# Predictions of a model fitted to DFT for possibly hypothetical materials (not simulated directly)

Crystal  Method  Remark  Electron barrier height [eV]
titanium monoselenide (10-10)/beryllium telluride (110) stack  ML-r2SCAN+rVV10 with HSE06 band edges  this method failed a lab check  1.17
I41/amd YSi2(001) on P-3m1 SrMg2Sb2(10-11)  ML-r2SCAN+rVV10 with HSE06 band edges  this method failed a lab check  0.98